| compound | space group | theory | C11 [GPa] |
|---|---|---|---|
| Sc2Cr2Ni3Sn2Ir | Pca2_1 | ML-r2SCAN+rVV10 | 226 |
| barium niobium nitride BaNbN2 | Cmce | ML-r2SCAN meta-GGA | 147 |
| Dy-Hg-Bi compound Dy5Hg2Bi | I4/mcm | ML-r2SCAN meta-GGA | 105 |
| BaSrZn2Ga2 | I4mm | ML-r2SCAN meta-GGA | 79 |
| NaCu3N3O8F6 | C2/c | ML-r2SCAN meta-GGA | 46 |
| Y-In-Bi compound YInBi2 | P4/mmm | ML-r2SCAN+rVV10 | 74 |
| Lu-Hf-V-Rh compound LuHfV4Rh2 | Pm | ML-r2SCAN meta-GGA | 220 |
| Hf-Be-Fe-Co compound Hf3Be15Fe7Co3 | R3m | ML-r2SCAN meta-GGA | 312 |
| Ni5(VO4)4 | P-1 | ML-r2SCAN+U | 195 |
| Ru5Ga | P4/mmm | ML-r2SCAN meta-GGA | 505 |
| SMo2Al8 | C2/m | ML-r2SCAN meta-GGA | 243 |
| La3Rh2Au3Sn | Amm2 | ML-r2SCAN meta-GGA | 126 |
| In-Pt-Sn compound InPt2Sn4 | Cmmm | ML-r2SCAN meta-GGA | 130 |
| Cu9Ti2O6(Dy2O5)2(DyO3)2 | P-1 | ML-r2SCAN meta-GGA | 252 |
| strontium nickel oxide Sr2Ni2O5 | Pbam | ML-r2SCAN+U | 197 |
| thorium germanide Th3Ge4 | I-43d | ML-r2SCAN+rVV10 and r2SCAN | 165 |
| Zr2CoGe4 | Amm2 | ML-r2SCAN meta-GGA | 226 |
| zinc vanadium niobium oxide ZnVNbO6 | P2_12_12 | ML-r2SCAN meta-GGA | 284 |
| Ca-Pd-Al compound CaPd2Al | Pnma | ML-r2SCAN meta-GGA | 122 |
| barium yttrium bismuth oxide Ba2YBiO6 | Fm-3m | ML-r2SCAN meta-GGA | 262 |
| Na-Sr compound Na3Sr | Immm | ML-r2SCAN meta-GGA | 15 |
| Te13Ir2Ru2Au2 | P2/m | ML-r2SCAN+rVV10 | 132 |
| C15 YPt2 | - | ML-r2SCAN meta-GGA | 259 |
| SnPbBr2F2 | C2/c | ML-r2SCAN+rVV10 | 43 |